Estimated by a model fitted to DFT

TiGa3(101)/PbTi3O7(001) junction by ML-estimated r2SCAN+rVV10 (remark: this method failed a lab check: work of separation) -> work of separation W_sep 1.27 J m⁻²
PtSe2(0001)/SrSn(010) junction by ML-estimated r2SCAN+rVV10 -> work of separation W_sep 0.97 J m⁻²
HoTl(110)/TbZn(110) junction by ML-estimated r2SCAN+rVV10 -> work of separation W_sep 2.48 J m⁻²
Hf5Si3(10-10)/La2Si2O7(011) junction by ML-estimated r2SCAN+rVV10 (remark: this method failed a lab check: work of separation) -> work of separation W_sep 1.67 J m⁻²